Estimates, from a fitted model

Cu3As2B6O15 sample notes — ML-estimated static dielectric constant should be 6.1.

The ML-estimated relative permittivity of CdTiY2O6 is 50 (room temperature).

Nominal ML-estimated relative permittivity of RbP2.76Nb0.24PbO9: 13

One useful number: Ba1.95Sr0.05InTaLa0.036O6.054 (Fm-3m) has an ML-estimated zero-frequency dielectric constant of 29.6.